Values estimated by a neural network for real and hypothetical materials

- ZrIr3 (100)/Ru (0001): ML-r2SCAN+rVV10 shortest interatomic distance across the interface 2.6 Å
- Na2S5 (011)/tetragonal ZrO2 (001): ML-r2SCAN+rVV10 shortest interatomic distance across the interface 2.3 Å
- SrTl (111)/InP (100): ML-r2SCAN+rVV10 shortest interatomic distance across the interface 2.8 Å
- Fm-3m LaTe(100) on I4/mmm In(001): ML-r2SCAN+rVV10 shortest interatomic distance across the interface 3.3 Å
- Fd-3m LaNi2(100) on P63/mmc MoSe2(0001): ML-r2SCAN+rVV10 shortest interatomic distance across the interface 2.4 Å
- I4/mmm Na2HgO2(001) on Fd-3m Si(110), fit 2: ML-r2SCAN+rVV10 shortest interatomic distance across the interface 1.7 Å
- Cu (111)/CaO (100): ML-r2SCAN+rVV10 shortest interatomic distance across the interface 2.2 Å
- P63/mmc NiSb(0001) on Pnnm OsP2(010): ML-r2SCAN+rVV10 shortest interatomic distance across the interface 2.1 Å